Neural-network predictions for possibly hypothetical materials (not calculations)

Crystal & Symmetry & System & Theory & E$_{surf}$ [J/m^2] \\
\hline
Mn$_{4}$RuGe(001) slab & Cmmm & - & ML-r2SCAN & 1.66 \\
Na$_{2}$CuAs(110) slab & Cmcm & - & ML-r2SCAN+rVV10 & 0.56 \\
Ca$_{3}$In$_{2}$Sn$_{4}$(010) slab & C2/m & - & ML-r2SCAN & 0.55 \\
Mg$_{5}$SeS$_{4}$(10$\bar{1}$1) slab & R3m & - & ML-r2SCAN & 0.75 \\
Al$_{3}$GaN$_{4}$(010) slab & Pmn2$_{1}$ & - & ML-r2SCAN & 2.23 \\
CaSn(BO3)2 & R-3 & (21-31) surface & ML-r2SCAN & 1.06 \\
Ti$_{2}$BRhW$_{5}$N$_{6}$(111) slab & Cmcm & - & ML-r2SCAN & 2.55 \\
Y$_{8}$Sc$_{7}$SiO$_{24}$(10$\bar{1}$) slab & Pm & - & ML-r2SCAN & 1.33 \\
Ta$_{2}$AlN(0001) slab & P6$_{3}$/mmc & - & ML-r2SCAN & 2.44 \\
LuIn$_{3}$B(221) slab & Pm$\bar{3}$m & - & ML-r2SCAN & 0.64 \\
Hf5YO6 & C2/m & (010) surface & ML-r2SCAN & 1.45 \\
Sr9La2Zn4O14 & C2/m & (001) surface & ML-r2SCAN & 0.66 \\
CaPd$_{4}$AlGe$_{2}$(111) slab & P4/mmm & - & ML-r2SCAN & 1.09 \\
NbPS(010) slab & Immm & - & ML-r2SCAN & 0.59 \\
LiPrTe$_{2}$(0001) slab & R$\bar{3}$m & - & ML-r2SCAN+rVV10 & 0.36 \\
SrGeSe2 & P21/c & (102) surface & ML-r2SCAN+rVV10 & 0.42 \\